Estimates, from a fitted model

Columns: ML-estimated static dielectric constant ε(0); ML-estimated melting point [K]
LiCu0.85Ni0.15PO4 is 7.3, 1217
Tl3CuBr5 is 16, 593
SrCa(ZrO3)2 is 33, 2650
ScTaTiO6 is 40, 2140
Be0.8Mg0.2O is 8.0, 2212
Mg5O30Sb4V6 is 11, 1390
SrTiSi3O9 is 9, 1732
As(BO2)3 is 5.7, 666